Estimated by a model fitted to DFT

Calculations on Fm-3m MgO(100) on P63/mmc AgCoO2(0001) with ML-r2SCAN+rVV10 yield a work of separation of 0.8 J/m².
Calculations on Pm-3m YAg(111) on I4/mcm Nb5Si3(110) with ML-r2SCAN+rVV10 yield a work of separation of 2.78 J/m².
Calculations on Fd-3m ZrW2(111) on I-42d AgInTe2(001) with ML-r2SCAN+rVV10 (remark: this method failed a lab check: work of separation) yield a work of separation of 3.33 J/m².
Calculations on Pd(111) on O-ended delafossite-type PtCoO₂(0001) with ML-r2SCAN+rVV10 (remark: this method has passed no lab check, and failed one on pairs that react) yield a work of separation of 2.88 J/m².
With ML-r2SCAN+rVV10, we obtain for RuAl(110) on ZrO2-ended BaZrO3(001) (cubic perovskite structure) (remark: this method failed a lab check: a work of adhesion's change between two substrates) a work of separation of 1.51 J/m².
With ML-r2SCAN+rVV10, we obtain for the ZrW₂(100)/ZnAs₂(100) interface (remark: this method failed a lab check: work of separation) a work of separation of 2.89 J/m².
Calculations on the SrTl(100)/RbMnF₃(100) interface with ML-r2SCAN+rVV10 (remark: this method failed a lab check: work of separation) yield a work of separation of 1.71 J/m².
Calculations on TiN(001) on ζ-Fe2N-type W₂C(101) with ML-r2SCAN+rVV10 (remark: this method has passed no lab check, and failed one on pairs that react) yield a work of separation of 3.05 J/m².
Calculations on Pb(001) on monoclinic tungsten trioxide-type WO₃(010) with ML-r2SCAN+rVV10 (remark: this method failed a lab check: a work of adhesion's change between two substrates) yield a work of separation of 0.49 J/m².
Calculations on the V₃Sn(100)/NbSe₂(0001) interface with ML-r2SCAN+rVV10 yield a work of separation of 2.03 J/m².
With ML-r2SCAN+rVV10, we obtain for the YRh₂(111)/Ti₃O(101̄0) interface a work of separation of 3.69 J/m².
Calculations on the TiAl₃(001)/LaRh(001) interface with ML-r2SCAN+rVV10 yield a work of separation of 3.1 J/m².
With ML-r2SCAN+rVV10, we obtain for the NbB₂(101̄1)/Ti₂GaN(0001) interface a work of separation of 4.6 J/m².
With ML-r2SCAN+rVV10, we obtain for the YGa₂(112̄0)/β-Co(111) interface a work of separation of 3.24 J/m².
With ML-r2SCAN+rVV10, we obtain for Mg(0001) on C-ended tungsten carbide-type WC(0001) (remark: this method has passed no lab check, and failed one on pairs that react) a work of separation of 4.39 J/m².
Calculations on the CoB(001)/LiPb(101̄1) interface with ML-r2SCAN+rVV10 yield a work of separation of 2.18 J/m².
With ML-r2SCAN+rVV10, we obtain for the Ag₃PS₄(100)/CaO(100) interface a work of separation of 0.71 J/m².
Calculations on Cmc21 ZrGeTe4(010) on Fm-3m CeO2(110) with ML-r2SCAN+rVV10 yield a work of separation of 0.33 J/m².
Calculations on Im-3m W(100) on P-3m1 CaCd2As2(0001) with ML-r2SCAN+rVV10 (remark: this method failed a lab check: work of separation) yield a work of separation of 2.31 J/m².
With ML-r2SCAN+rVV10, we obtain for P4/mmm TiAlN2(110) [rock salt (100)] on R-3m PdCoO2(0001) a work of separation of 4.16 J/m².
With ML-r2SCAN+rVV10, we obtain for Fm-3m Cu(110) on P-62m Pd2Si(10-10) a work of separation of 3.34 J/m².
With ML-r2SCAN+rVV10, we obtain for the Co₂FeAl(110)/LaRu₂(110) interface a work of separation of 3.64 J/m².
With ML-r2SCAN+rVV10, we obtain for P4/mmm TiAlN2(001) [rock salt (100)] on P63/mmc AgAlO2(10-10) (remark: this method failed a lab check: work of separation) a work of separation of 2.1 J/m².
With ML-r2SCAN+rVV10, we obtain for Pm-3m SrTiO3(100) on R-3m B6O(0001) a work of separation of 2.22 J/m².